Surrogate-model predictions (not calculations)

With ML-r²SCAN, we obtain for CaYTi (space group P-3) an estimated E_g of 0.0 eV. With ML-DD-RSH-CAM, we obtain for As on Se's site in Th2Se5 (space group Pbcn) (remark: further charges may be stable) a (0/-1) defect level above the top of the valence band of 0.0 eV. With ML-r²SCAN, we obtain for Li4S4Ti(001) (space group I-42m, No. 121) a VBM depth below vacuum of 6.4 eV. Calculations on BInO4Sr(010) (space group Pccn, No. 56) with ML-r²SCAN yield an E_surf of 0.7 J/m2. Calculations on CaAlSiN3 (space group P21) with ML-HSE06 yield an electronic part of the relative permittivity (ε_el) of 4.3. Calculations on AsP2SeY4(101) (space group P2/m, No. 10) with ML-r2SCAN+rVV10 yield an E_surf of 1.1 J/m2. With ML-r²SCAN, we obtain for Co on ZnO(10-10) an interfacial energy of 2.5 J/m2. Calculations on La–Ta–Hf–Mg–O glass (17.7 at.% La, 11.3 at.% Ta, 3.2 at.% Hf, 3.2 at.% Mg and 64.5 at.% O) with ML-r2SCAN+rVV10 (remark: a learned potential made the glass) yield a Young's modulus E of 92 GPa. With ML-r2SCAN+rVV10, we obtain for Pd(111) on OsB2(210) (ruthenium diboride structure) (remark: this method failed a lab check) a separation work of 3.7 J/m2. Calculations on the BP(001)/LaSn3 interface with ML-r2SCAN with HSE06 band edges (remark: this method failed a lab check) yield an E_c − E_F at the interface of 0.9 eV. With ML-HSE06, we obtain for KO5PaSn (space group C2/c, No. 15) an estimated E_g of 5.0 eV. Calculations on monolayer antimonene contacted by AuIn2(111) with ML-r2SCAN+rVV10 with HSE06 band edges (remark: this method failed a lab check) yield an E_c − E_F at the interface of 0.7 eV. With ML-r2SCAN with hybrid band edges, we obtain for Ba0.8Y0.2O1.1 on an InGaAs2 substrate (remark: a learned potential made the glass; this method failed a lab check) a band offset CBM(Ba0.8Y0.2O1.1) − CBM(InGaAs2) of 1.9 eV. With ML-r²SCAN, we obtain for Nd2O3 (space group R-3) an orientation-averaged linear expansion coefficient α(300 K) of 7 ppm/K. Calculations on AsFe3(110) (space group Fm-3m, No. 225) with ML-r²SCAN yield a WF of 4.5 eV. Calculations on InP/GaAs0.25Sb0.75 on InP(001) with ML-HSE06 with spin–orbit coupling (remark: this method failed a lab check) yield a band offset VBM(InP) − VBM(GaAs0.25Sb0.75) of -1.1 eV.